Predictions of a model fitted to DFT.

| formula | space group | theory | remark | result |
|---|---|---|---|---|
| MgTe0.0625S0.9375/GaP0.125As0.875 heterostructure, (001) orientation, at the in-plane lattice constant of Al0.8125Ga0.1875P | - | ML-HSE06+SOC | this method failed a lab check | conduction band offset (GaAs0.875P0.125 relative to MgS0.9375Te0.0625) -0.08 eV |
| KLaHf2Te2O12 | Pc | ML-hybrid DFT (HSE06) | - | estimated band gap Eg 4.53 eV |